{"compound": "(010)-oriented monoclinic dicopper tin trisulfide surface", "method": "ML-r2SCAN+rVV10", "surface energy [J/m²]": 0.60}
{"compound": "(010)-oriented orthorhombic PtCeC surface", "space_group": "Cmcm, #63", "method": "ML-r2SCAN+rVV10", "surface energy [J/m²]": 1.45}
{"compound": "MgHgAs4", "space_group": "C2", "system": "(100) surface", "method": "ML-r²SCAN", "surface energy [J/m²]": 0.42}
{"compound": "(0001)-oriented rhombohedral Sc3Rh4Co surface", "space_group": "R-3m, #166", "method": "ML-r²SCAN", "surface energy [J/m²]": 2.02}
{"compound": "PoTe2As2Se5", "space_group": "R-3", "system": "(10-10) surface", "method": "ML-r2SCAN+D4", "surface energy [J/m²]": 0.22}
{"compound": "(118)-oriented tetragonal BaFeCoAs2 surface", "space_group": "I-4m2, #119", "method": "ML-r2SCAN+rVV10", "surface energy [J/m²]": 0.96}
{"compound": "(0001)-oriented hexagonal V4AlGeC2 surface", "space_group": "P-6m2, #187", "method": "ML-GGA-PBEsol", "surface energy [J/m²]": 2.39}
{"compound": "(170)-oriented orthorhombic Nb4SiC2 surface", "space_group": "Cmcm, #63", "method": "ML-r²SCAN", "surface energy [J/m²]": 2.35}